Surrogate-model predictions

ML-DFT-HSE06 run on diamond-cubic Ge (Fd-3m), Bi on Ge's site next to interstitial C (remark: shallow levels aren't counted) finished: transition level above valence band (+1/0) = 0.41 eV